Wherever a method is named below, the value is a machine-learned estimate of what it would give, not a calculation or measurement. Some random noise has been added.

The binding energy (positive if they attract) (between neutral defects) that estimated DFT-HSE06 assigns to a pair made of an interstitial manganese atom and substitutional tellurium (Mn$_{i}$–Te$_{Ge}$) in diamond-cubic germanium (Fd$\bar{3}$m, #227) is 0.9 eV.
For the complex formed when an extra Ti atom between lattice sites joins a vacancy whose nearest neighbours include three N in silicon (remark: all defects neutral), the interstitial trapping energy at the estimated DFT-HSE06 level of theory is about 1.7 eV.
As for Sn on Ge's site next to interstitial Co in zinc-blende SiGe (F-43m, an ordered alloy), the association energy (neutral pair from neutral constituents, > 0 is attractive) with estimated DFT-HSE06 comes out at about 0.51 eV.
For F on Ge's site next to Sr on Si's site in zinc-blende SiGe (F-43m, an ordered alloy), the binding energy of the complex (energy released on pairing) for neutral defects at the estimated DFT-HSE06 level of theory is about 3.70 eV.
For the binding energy (positive if they attract) (between neutral defects) of magnesium substituting for silicon next to hafnium in an interstitial position in zinc-blende SiGe (an ordered alloy), estimated DFT-HSE06 yields 2.4 eV.
The predicted interstitial trapping energy for the defect in Si made by adding the Sc interstitial to a vacancy whose nearest neighbours include one Se (remark: all defects neutral), using estimated DFT-HSE06, is about 3.04 eV.
[estimated DFT-HSE06] The E<sub>b</sub> for neutral pair from neutral constituents (positive = bound) for a nearest-neighbor Cu<sub>i</sub>–Nb<sub>i</sub> pair in zincblende Si<sub>0.5</sub>Ge<sub>0.5</sub> (modeled as an ordered alloy) is about 0.6 eV.
